# Approximate values from a learned model for possibly hypothetical materials

With ML-r2SCAN+rVV10, we obtain for VTe₂/ML BiOI an unrelaxed work of separation W_sep of 0.23 J/m2. Calculations on CuZn(110)/ML SnS₂ with ML-r2SCAN+rVV10 yield an unrelaxed work of separation W_sep of 4.73 J/m2. Calculations on Nb(110)/ML Bi₂Se₃ with ML-r2SCAN+rVV10 yield an unrelaxed work of separation W_sep of 5.31 J/m2. With ML-r2SCAN+rVV10, we obtain for monolayer antimonene on AuIn2(111) an unrelaxed work of separation W_sep of 0.55 J/m2. Calculations on CoSi₂(111)/ML InSe with ML-r2SCAN+rVV10 yield an unrelaxed work of separation W_sep of 0.32 J/m2. With ML-r2SCAN+rVV10, we obtain for monolayer α-In2Se3 (tetrahedral In down) on Re(0001) an unrelaxed work of separation W_sep of 3.04 J/m2. Calculations on monolayer ZrNCl on Cd(10-10) with ML-r2SCAN+rVV10 yield an unrelaxed work of separation W_sep of 0.29 J/m2. With ML-r2SCAN+rVV10, we obtain for Pb(111)/ML SnSe₂ an unrelaxed work of separation W_sep of 0.63 J/m2.